Approximate values from a learned model for known or invented materials (not first-principles results).

ML-r2SCAN, against HSE06's band edges run on HfSiO4 in I41/a, interstitial Co finished: depth of the defect's deepest level from the nearer band edge = 3.04 eV
ML-r2SCAN meta-GGA run on Ba4CaAu2O8 in P-1, #2 finished: integrated intensity of the strongest infrared absorption band = 1690 km/mol